Compound, Symmetry, Theory, Remark, Result
Sr3Li2Hf3USb3O19, C2/c, ML-r2SCAN, -, average electron effective mass 1.68 m_e
Fm-3m Cu(100) on P-31m CaSb2O6(10-11), -, ML-r²SCAN+rVV10 with HSE06 band edges, this method failed a lab check, n-type Schottky barrier 0.97 eV
amorphous 68.4SiO2·31.6Ta2O5, -, ML-r2SCAN, a learned potential made the glass, E_form -2.92 eV atom⁻¹
C7H9CuTeO7P2, P-1, ML-r²SCAN+rVV10, -, shear modulus 10.7 GPa